Machine-learning estimates, not calculations

formula  theory  remark  ideal work of separation (W_sep) [J m-2]
Pnma Sr2Si(001) on P63mc BeO(10-10)  estimated r2SCAN+rVV10  -  0.9
Cu3Sn(100) (Pmmn)/SrBi2O4(100) (C2/m) junction  estimated r2SCAN+rVV10  this method failed a lab check: work of separation  0.4